# Approximate values from a learned model (not calculations)

crystal & symmetry & system & functional & defect formation energy E_form of a closely spaced antisite pair [eV] \\
\hline
ordered BeSiAs1.5P0.5 & C2, no. 5 & pair of Be_Si and Si_Be antisite defects, charge: 0 & ML-r²SCAN & 0.91 \\
Ni2GaGe2 & P-3m1, no. 164 & pair of Ga_Ge and Ge_Ga antisite defects, charge: 0 & ML-r²SCAN & 0.25 \\
BaZnSi & P63/mmc & Zn and Si on each other's sites, charge: 0 & ML-r2SCAN+rVV10 & 0.65 \\
AlSi6 & C2/c, no. 15 & pair of Si_Al and Al_Si antisite defects, charge: 0 & ML-r²SCAN & 0.74 \\